Approximate values from a learned model for possibly hypothetical materials.

Calculations on cubic HfO2 (110) grown on cubic KMgF3 (110) with ML-r²SCAN+rVV10 (remark: this method failed a lab check) yield a work of separation of 1.40 J/m².